Estimates, from a fitted model

Columns: ML-estimated band gap [eV]; ML-estimated heat conductivity [W/(cm K)]; ML-estimated melting point T_m [K]; ML-estimated highest phonon frequency [cm⁻¹]
TbHS2O8 7.45 0.0237 950 1928
Zr3Sb6HfSn3S26 1.55 0.0124 1100 375
Al0.88B0.12N [P63mc, #186] 5.85 0.119 2200 948
Na3Ca2TaB2N6 2.94 0.0293 1500 1753
Nd2S3MoO12 [Pnma, #62] 3.24 0.0173 1100 1184
RbFe3GeO7 2.28 0.0341 1500 870
Ag2Tm1.2Sb0.8SeS3 1.56 0.00412 1200 319
SnH5CI1.4Br1.6N2 1.93 0.0107 520 2986
GaBr2.96Cl0.04 4.35 0.0118 400 314
Ga1.96Co0.04FeS4 [P-3m1, #164] 1.58 0.0399 1300 445
KGeBiSe4 [P21/c, #14] 1.45 0.0058 860 285
Sr0.25Ba0.25TaO3 3.81 0.0204 2100 917
Cs0.94Cl0.06O2 2.44 0.0084 690 1148
NaGaSe2 2.93 0.0162 1000 262
YBiSSeO 0.60 0.0131 1400 492
CaSnAs2 0.82 0.0264 1100 242
RbLi0.95C0.05O 3.21 0.0146 920 747
GeC 2.58 5.4 2000 772
Li2SiGa2S6 4.07 0.0255 1200 546
Ho3MnGaS7 2.19 0.0120 1600 403
KFe2CrO5 1.55 0.0447 1700 748
Al8ZnCo3O16 4.04 0.074 2100 795
Y2Bi3H3O6 1.58 0.086 1000 1772
Ga2GeSnSe6 1.74 0.0098 970 324
Au3NaGe2O6 [C2/c, #15] 2.34 0.0257 1100 813
Cs3Sb2Br2.65I6.35 2.08 0.00266 870 179
Cs2GeFe4O9 2.34 0.0247 1500 848
BiSn2Br5 2.33 0.00481 550 169
Tb0.7Y0.3PO4 7.89 0.054 1900 1068
Hg3S2Se 0.67 0.0076 1000 291
VAg(ClO4)2 2.56 0.0101 470 1181
La2W2O7 0.58 0.0318 2000 733